Estimates for ideal, clean interfaces

## V-terminated VB2(0001)/Sr(111) interface
estimated r²SCAN+rVV10 results
remark: this method has passed no lab check, and failed one on pairs that react
work of separation W_sep: 1.9 J/m²